Surrogate-model predictions

Pm-3m YMg(111) on Fm-3m Ir(100) / ML-predicted r2SCAN+rVV10 / work of separation: 4.5 J/m²
cubic Fe$_{4}$N(100) grown on face-centered cubic Pt(110) / ML-predicted r2SCAN+rVV10 / work of separation: 5.9 J/m²
Pm-3m TiIr3(100) on P4/mmm PdHg(111) / ML-predicted r2SCAN+rVV10 / work of separation: 3.64 J/m²
rhombohedral KErS$_{2}$(10-14) grown on cubic BeS(110) / ML-predicted r2SCAN+rVV10 / work of separation: 0.38 J/m²
cubic Mo$_{3}$Si(110) grown on hexagonal Hf$_{5}$Ge$_{3}$(10-10) / ML-predicted r2SCAN+rVV10 / work of separation: 4.72 J/m²
Fd-3m LaPt2(110) on P63/mmc Ti(0001) / ML-predicted r2SCAN+rVV10 / work of separation: 4 J/m²
rhombohedral MgCN$_{2}$(01-12) grown on orthorhombic CdP$_{2}$(010) / ML-predicted r2SCAN+rVV10 / work of separation: 0.35 J/m²
bcc Cr(110) grown on hexagonal close-packed Lu(10-10) / ML-predicted r2SCAN+rVV10 / work of separation: 3.34 J/m²